Every entry in this file is a machine-learned estimate of what the listed functional would return, not a calculated or measured result. Some random noise has been added.

For NiAl(110) on Sc-ended aluminium diboride-type ScB2(11-21) with 7.2 Cl atoms per square nanometre between them (remark: this method has passed no lab check, and failed one on pairs that react), the relaxed film-substrate work of separation at the ML-estimated r2SCAN+rVV10 level of theory is 0.45 J/m².
Turning to Al(111)/B-ended ZrB2(0001) (aluminium diboride structure) with N at a coverage of 1/3 ML between film and substrate (remark: this method has passed no lab check, and failed one on pairs that react), the ML-estimated r2SCAN+rVV10 relaxed work of separation amounts to 2.56 J/m².
Note that the ML-estimated r2SCAN energy of segregation (dopant at the optimal interface site minus dopant in the semiconductor) for La3Se4 (relaxed from COD 1537932) on Ge(001) with Mg occupying one Ge site at the interface (remark: an idealized interface) is -2.2 eV.
Evaluating the separation energy per unit area (after relaxation, impurity kept on the side that minimizes the energy) for a layer of Ta(110) on a substrate of fluorite-type SrF2(111) with a sheet density of 1.4e15 Ti atoms per cm² sandwiched between them (remark: not checked against measurements) with ML-estimated r2SCAN gives 1.0 J/m².
